Predictions of a model fitted to DFT for possibly hypothetical materials:

Calculations on the (010) surface of ZnWO4 [P-1] (from the bulk band edges) with ML-r²SCAN yield an ionization potential (IP) of 7.79 eV.

With ML-HSE, we obtain for the (110) surface of LiNiAsO4 [P2/c] (from the bulk band edges) an ionization potential (IP) of 8.23 eV.

With ML-r²SCAN, we obtain for BaCaZr₂O₆ (102) [No. 123] (from the bulk band edges) an ionization potential (IP) of 5.72 eV.

With ML-r²SCAN, we obtain for Ni₅Al₆O₁₄ (001) [No. 51] (from the bulk band edges) an ionization potential (IP) of 6.31 eV.

With ML-r²SCAN, we obtain for a (001) slab of silver metatitanate (Ag₂TiO₃) [No. 15] (from the bulk band edges) an ionization potential (IP) of 5.43 eV.

With ML-r2SCAN+U, we obtain for the (1-10) surface of Ca5V3O13 [P1] (from the bulk band edges) an ionization potential (IP) of 6.05 eV.

With ML-HSE, we obtain for Ra₅As₂OS (100) [No. 1] (from the bulk band edges) an ionization potential (IP) of 2.69 eV.

With ML-r2SCAN+rVV10, we obtain for Mn₃FeS₄ (100) [No. 31] (from the bulk band edges) an ionization potential (IP) of 5.48 eV.

Calculations on Na₃CrSe₃ (001) [No. 14] (from the bulk band edges) with ML-HSE yield an ionization potential (IP) of 4.69 eV.

With ML-HSE, we obtain for the (0001) surface of SiC [R-3m] (from the bulk band edges) an ionization potential (IP) of 5.66 eV.

With ML-HSE, we obtain for the (110) surface of Cd2Ge3O8 [C2/m] (from the bulk band edges) an ionization potential (IP) of 8.13 eV.

With ML-r²SCAN, we obtain for RuCu (201) [No. 198] (from the bulk band edges) an ionization potential (IP) of 5.05 eV.

With ML-r2SCAN+rVV10, we obtain for BaGeTeAu₂Se₈ (110) [No. 43] (from the bulk band edges) an ionization potential (IP) of 5.71 eV.

With ML-HSE, we obtain for the (011) surface of Ge2Pd(SO4)2 [P-1] (from the bulk band edges) an ionization potential (IP) of 7.58 eV.

With ML-r²SCAN, we obtain for TlNbO₄ (100) [No. 13] (from the bulk band edges) an ionization potential (IP) of 7.18 eV.

Calculations on a (001) slab of calcium magnesium silicide (CaMgSi) [No. 62] (from the bulk band edges) with ML-HSE yield an ionization potential (IP) of 2.44 eV.